| formula | method | ideal work of separation (unrelaxed) [J m⁻²] |
|---|---|---|
| single-layer tin disulfide/aluminum(111) interface | ML-r2SCAN+rVV10 | 6.66 |
| single-layer tin monoxide/zirconium silicon telluride interface | ML-r2SCAN+rVV10 | 0.39 |
| single-layer germanium monosulfide/graphite interface | ML-r2SCAN+rVV10 | 0.33 |
| single-layer antimonene/ruthenium(10-10) interface | ML-r2SCAN+rVV10 | 3.65 |
| monolayer GaS on PtTe | ML-r2SCAN+rVV10 | 0.26 |
| single-layer molybdenum diselenide/ruthenium dioxide (110) interface | ML-r2SCAN+rVV10 | 0.42 |
| single-layer MoSi2N4/rhodium(111) interface | ML-r2SCAN+rVV10 | 0.55 |
| single-layer gallium(II) sulfide/copper(110) interface | ML-r2SCAN+rVV10 | 0.75 |
| single-layer tungsten disulfide/silver(111) interface | ML-r2SCAN+rVV10 | 0.63 |
| single-layer molybdenum diselenide/scandium(10-10) interface | ML-r2SCAN+rVV10 | 2.92 |
| monolayer PdS2 on ZrTe2 | ML-r2SCAN+rVV10 | 0.26 |
| monolayer WS2 on HfN(100) | ML-r2SCAN+rVV10 | 1.25 |
| monolayer WSSe (S side down) on Sn(101) | ML-r2SCAN+rVV10 | 0.36 |
| single-layer germanium selenide/osmium(0001) interface | ML-r2SCAN+rVV10 | 2.48 |
| single-layer tin diselenide/aluminum(100) interface | ML-r2SCAN+rVV10 | 5.86 |
| single-layer lead iodide/silver(111) interface | ML-r2SCAN+rVV10 | 0.40 |
| single-layer platinum diselenide/hafnium ditelluride interface | ML-r2SCAN+rVV10 | 0.25 |
| single-layer hafnium diselenide/bismuth(0001) interface | ML-r2SCAN+rVV10 | 0.29 |
| single-layer tin disulfide/rhenium(0001) interface | ML-r2SCAN+rVV10 | 6.51 |
| single-layer tin monosulfide/tantalum(111) interface | ML-r2SCAN+rVV10 | 5.29 |
| monolayer MoSe2 on Cu(111) | ML-r2SCAN+rVV10 | 0.91 |
| single-layer molybdenum diselenide/PdBi2 interface | ML-r2SCAN+rVV10 | 0.36 |
| monolayer GaSe on Cd(10-10) | ML-r2SCAN+rVV10 | 0.30 |
| single-layer zirconium nitride chloride/zirconium silicon sulfide interface | ML-r2SCAN+rVV10 | 0.24 |
| single-layer palladium diselenide/gold(100) interface | ML-r2SCAN+rVV10 | 0.96 |
| monolayer α-In2Se3 (octahedral In down) on IrO2(110) | ML-r2SCAN+rVV10 | 0.96 |
| monolayer GeSe on NbN(100) | ML-r2SCAN+rVV10 | 1.57 |
| monolayer BiOBr on TiS2 | ML-r2SCAN+rVV10 | 0.23 |
| single-layer α-In2Se3 (tetrahedral indium down)/zirconium(0001) interface | ML-r2SCAN+rVV10 | 5.83 |
| single-layer lead iodide/tantalum carbide (100) interface | ML-r2SCAN+rVV10 | 0.36 |
| single-layer palladium diselenide/niobium disulfide interface | ML-r2SCAN+rVV10 | 0.33 |
| single-layer germanium monosulfide/ruthenium(0001) interface | ML-r2SCAN+rVV10 | 2.50 |